Machine-learning estimates for possibly hypothetical materials.

orthorhombic TmO(NO3) in No. 54 | ML-HSE06 | electronic permittivity: 3.2
monoclinic germanium diarsenide in No. 12 | ML-HSE06, on the structure from r2SCAN+U | electronic permittivity in HSE06: 11